Surrogate-model predictions

Within ML-hybrid DFT (HSE06), H on O's site in SrHf3O8 (P42/m) (remark: further charges may be stable) is found to have an ε(-/0) − E_v of 3.20 eV.
Within ML-r2SCAN+rVV10 with HSE06 band edges, the v(Se) defect in rhombohedral CaZnTeSe (R3m, No. 160) (remark: further charges may be stable) is found to have an ε(-/0) − E_v of 2.20 eV.
Within ML-hybrid DFT (HSE06), the Sc(i) defect in monoclinic BiScGeO5 (C2/c, No. 15) (remark: further charges may be stable) is found to have an ε(-/0) − E_v of 3.46 eV.
The C(Bi) defect in monoclinic ordered Ca3BiAs0.5P0.5 (P21/c, No. 14) was studied in ML-hybrid DFT (HSE06) (remark: further charges may be stable), where its ε(-/0) − E_v equals 0.76 eV.